A fitted model's guesses for materials that may not exist (not first-principles results).

compound  symmetry  case  method  remark  result
ScFe$_{6}$Sn$_{6}$  P6/mmm, #191  (10-12) surface plane  ML-r2SCAN meta-GGA  -  workfunction 4.21 eV
amorphous SbTeS (atomic ratio Sb:Te:S = 63:8:29)  -  -  ML-r2SCAN+rVV10  a learned potential made the glass  ΔE$_{f}$ -0.03 eV atom⁻¹
Y$_{3}$BiO$_{7}$  P-1, #2  N on the O site  ML-HSE06 hybrid DFT  further charges may be stable  ε(0/−) − E$_{v}$ 1.96 eV
Sc$_{2}$AlN  P6$_{3}$/mmc, #194  -  ML-DFT (PBEsol)  -  shear elastic modulus 80 GPa